Calculated results with some random noise added

approximate HSE06 predicts that Si at a Hf site next to a Ta atom occupying a Hf site in polar orthorhombic HfO2 has a ε(+1/-1) above the valence band maximum of 5.1 eV.